{"formula": "NiAl(110)/single-layer PdSe2 junction", "xc": "ML-r2SCAN+rVV10 with HSE06 band edges", "remark": "this method failed a lab check", "electron barrier [eV]": 1.02}
{"formula": "NiTe2/single-layer HfSe2 junction", "xc": "ML-r2SCAN+rVV10 with HSE06 band edges", "remark": "this method failed a lab check", "electron barrier [eV]": 0.25}